Surrogate-model predictions

estimated r2SCAN+rVV10 run on orthorhombic Ti9Se2(100) on fcc aluminum(100) finished: work of separation = 3.51 J/m²
estimated r2SCAN+rVV10 run on R-3m LiCoO2(10-14) on P42/mnm SnO2(101) finished: work of separation = 1.51 J/m²
estimated r2SCAN+rVV10 run on tetragonal tungsten disilicide (110) on tetragonal strontium tungstate (112) (remark: this method failed a lab check: work of separation) finished: work of separation = 1.01 J/m²
estimated r2SCAN+rVV10 run on Cmc21 ZrGeTe4(010) on P-4m2 AlGaAs2(112) [zincblende (110)] finished: work of separation = 0.35 J/m²
estimated r2SCAN+rVV10 run on cubic boron phosphide (110) on MoSi2-type OsAl2(001) finished: work of separation = 2.17 J/m²
estimated r2SCAN+rVV10 run on bcc potassium(110) on orthorhombic hafnium disilicide (010) finished: work of separation = 1.04 J/m²
estimated r2SCAN+rVV10 run on Cu3Au-type PaIr3(111) on Heusler Co2MnGe(110) finished: work of separation = 4.24 J/m²
estimated r2SCAN+rVV10 run on half-Heusler DyNiSb(100) on cubic tin telluride (100) finished: work of separation = 1.54 J/m²
estimated r2SCAN+rVV10 run on fcc rhodium(111) on tetragonal CdZnTe2(100) [zincblende (110)] (remark: this method failed a lab check: work of separation) finished: work of separation = 1.65 J/m²
estimated r2SCAN+rVV10 run on rhombohedral MgAl2Se4(0001) on cubic boron phosphide (110) finished: work of separation = 0.25 J/m²
estimated r2SCAN+rVV10 run on tetragonal pentatungsten trisilicide (100) on tetragonal strontium peroxide (001) (remark: this method failed a lab check: work of separation) finished: work of separation = 2.89 J/m²
estimated r2SCAN+rVV10 run on fcc rhodium(111) on tetragonal niobium phosphide (001) finished: work of separation = 5.39 J/m²
estimated r2SCAN+rVV10 run on rhombohedral HgIn(01-12) on rhombohedral barium hexafluorostannate (01-12) (remark: this method failed a lab check: work of separation) finished: work of separation = 0.45 J/m²
estimated r2SCAN+rVV10 run on orthorhombic Ta3S2(010) on hexagonal silicon nitride (10-10) (remark: this method failed a lab check: work of separation) finished: work of separation = 0.58 J/m²
estimated r2SCAN+rVV10 run on hexagonal hafnium diboride (10-11) on rhombohedral Ti5Al2C3(0001) finished: work of separation = 4.17 J/m²
estimated r2SCAN+rVV10 run on Pbcn W2C(101) on P-3m1 Ge2As2Te5(0001) (remark: this method failed a lab check: work of separation) finished: work of separation = 2.5 J/m²
estimated r2SCAN+rVV10 run on hexagonal magnesium(0001) on monoclinic yttrium tantalate (001) (remark: this method failed a lab check: work of separation) finished: work of separation = 0.86 J/m²
estimated r2SCAN+rVV10 run on bcc tantalum(110) on cubic rubidium oxide (111) (remark: this method failed a lab check: work of separation) finished: work of separation = 0.46 J/m²
estimated r2SCAN+rVV10 run on interface between rhodium(111) and nickel germanide (111) (MnP type) (remark: this method has passed no lab check, and failed one on pairs that react) finished: work of separation = 3.91 J/m²
estimated r2SCAN+rVV10 run on CrB-type nickel monoboride (010) on tetragonal InGaAs2(001) [zincblende (100)] (remark: this method failed a lab check: work of separation) finished: work of separation = 1.34 J/m²
estimated r2SCAN+rVV10 run on Pnma PdSi(101) on Pbam Ca2SnO4(010) (remark: this method failed a lab check: work of separation) finished: work of separation = 1.54 J/m²
estimated r2SCAN+rVV10 run on tetragonal Zr3Te(100) on tetragonal germanium dioxide (100) (remark: this method failed a lab check: work of separation) finished: work of separation = 2.04 J/m²
estimated r2SCAN+rVV10 run on R-3 CaSnO3(10-14) on Pnma YScO3(001) finished: work of separation = 2.46 J/m²
estimated r2SCAN+rVV10 run on interface between molybdenum(110) and strontium stannate (001) (orthorhombic perovskite type) (remark: this method failed a lab check: a work of adhesion's change between two substrates) finished: work of separation = 3.36 J/m²
estimated r2SCAN+rVV10 run on hexagonal Ta2AlC(0001) on tetragonal magnesium silicon arsenide (100) (remark: this method failed a lab check: work of separation) finished: work of separation = 3.19 J/m²
estimated r2SCAN+rVV10 run on CsCl-type NdHg(100) on cubic titanium nitride (100) finished: work of separation = 1.65 J/m²
estimated r2SCAN+rVV10 run on P4/mmm Sr2Nb5O9(001) on P63mc CdBr2(0001) [4H polytype] (remark: this method failed a lab check: work of separation) finished: work of separation = 0.81 J/m²
estimated r2SCAN+rVV10 run on L12 ScRh3(111) on rhombohedral RbTbSe2(10-14) (remark: this method failed a lab check: work of separation) finished: work of separation = 1.42 J/m²
estimated r2SCAN+rVV10 run on Al3Sc(111) on NaTaO3(120) (orthorhombic perovskite structure) (remark: this method failed a lab check: a work of adhesion's change between two substrates) finished: work of separation = 1.1 J/m²
estimated r2SCAN+rVV10 run on cubic niobium monoxide (100) on orthorhombic PtGeSe(010) (remark: this method failed a lab check: work of separation) finished: work of separation = 2.58 J/m²
estimated r2SCAN+rVV10 run on orthorhombic scandium monogermanide (010) on orthorhombic IrGe(001) finished: work of separation = 2.5 J/m²
estimated r2SCAN+rVV10 run on trigonal tellurium(10-10) on cubic germanium(111) finished: work of separation = 0.84 J/m²